These calculated values have been blurred a little, so none is exact

[approximate HSE06] rock-salt MgO, nearest-neighbour configuration of a vacant O site and the O vacancy: binding energy of the complex formed via v_O(+1) + v_O(+2) → v_O–v_O(+3) = -0.31 eV
[approximate HSE06] theta-Al2O3, complex of hafnium replacing an aluminum atom and a H_i interstitial: binding energy (positive if they attract) (Hf_Al(0) + H_i(-1) → Hf_Al–H_i(-1)) = 0.92 eV
[approximate HSE06] zinc-blende BAs, first-neighbour pair formed by a single As vacancy and a single Be atom replacing B (remark: Be_B–v_As can rearrange into a lower defect; v_As(0) can rearrange into a lower defect): complex binding energy with E_F at mid-gap = 1.53 eV
[approximate HSE06] hexagonal BN, complex of a B_N substitution and Be on the B site: binding energy with the Fermi level at mid-gap = -0.19 eV